Machine-learning estimates, not calculations

Q: What does ML-estimated r²SCAN+rVV10 give for P-3m1 CaMg2As2 (10-11)/F-43m CdS (100)?
A: The work of separation per unit area is 0.9 J/m2.

Q: What does ML-estimated r²SCAN+rVV10 give for the MoC (10−10)–K (110) interface (remark: this method has passed no lab check, and failed one on pairs that react)?
A: The interface separation energy is 1.26 J/m2.

Task: estimate the ML-estimated r²SCAN+rVV10 result for I4/mmm Y2BiO2 (101)/P63/mmc Co (0001).
Answer: work of separation per unit area 1.66 J/m2

Task: estimate the ML-estimated r²SCAN+rVV10 result for F-43m InSb(111)A on P63/mmc BaAgSb(11-20).
Answer: work of separation per unit area 0.94 J/m2